Values estimated by a neural network for real and hypothetical materials (not calculations).

* hafnium oxide/PtRu interface: ML-r²SCAN (remark: a learned potential made the glass; this method failed a lab check) Φm,eff 4.8 eV
* Zr3CoC (P6/mmm), (20-21) surface: an ML model of the study of adsorption in HSE06+D4 (starting from r2SCAN's structures) energy of adsorption of OH from the D4-corrected HSE06 hybrid functional -2.6 eV